Estimates from a network trained on simulations for materials that may not exist (not simulated directly)

formula	theory	remark	electron barrier [eV]
monolayer ZrS3 on Cu(110)	ML-r2SCAN+rVV10 with HSE06 band edges	this method failed a lab check	0.22
single-layer SnS₂ on an AuIn₂(111) electrode	ML-r2SCAN+rVV10 with HSE06 band edges	this method failed a lab check	0.18
single-layer HfSe₂ on an Au(110) electrode	ML-r2SCAN+rVV10 with HSE06 band edges	this method failed a lab check	0.23
single-layer HfS₂ on a Sn(101) electrode	ML-r2SCAN+rVV10 with HSE06 band edges	this method failed a lab check	0.28